The numbers that follow are not calculations or measurements: all are machine-learned estimates of what the specified method would give. Some random noise has been added.

For a system consisting of the Al(001)/B-ended aluminium diboride-type AlB2(0001) junction incorporating an amount of B equivalent to 0.55 ML (remark: this method has passed no lab check, and failed one on pairs that react), the estimated r2SCAN+rVV10 relaxed adhesion energy (work per area to split the interface, minimized over which surface keeps the impurity) is 2.0 J/m2.
With estimated HSE06, the neutral-pair binding energy for one Pt atom in an interstitial position immediately neighbouring Pd at a site normally held by Ge in SiGe, ordered as zinc blende (the real alloy is random) is 1.7 eV.
The pair dissociation energy (energy needed to split the neutral pair into isolated neutral defects) obtained with estimated HSE06 for a single Ni interstitial as a nearest neighbour of the Si_B substitutional defect in BN (F-43m) is 1.1 eV.
At the estimated HSE06 level, the pairing energy (isolated neutral defects minus neutral pair, positive if bound) for monolayer WS2 with the W vacancy sitting right next to Ru occupying one W site is 0.9 eV.
If you need the defect binding energy (pair and separate parts all uncharged, positive means bound) for the Cr adatom in the first coordination shell of an empty W lattice site in monolayer WSe2, estimated HSE06 gives 5.3 eV.
The relaxed separation work (lower of the values for leaving the impurity on the film or on the substrate) that estimated r2SCAN+rVV10 assigns to the Fe(110)/CaO(001) (rock salt structure) junction incorporating an amount of Cl equivalent to 0.45 ML (remark: this method failed a lab check: a work of adhesion's change between two substrates) is 0.5 J/m².
For an extra B atom between lattice sites located at the Si(110)/NbGe2 (CrSi2 type) boundary (remark: an idealized interface), the interfacial segregation energy (energy at the preferred interface site, taking the semiconductor interior as zero) at the estimated r2SCAN level of theory is -3.58 eV.
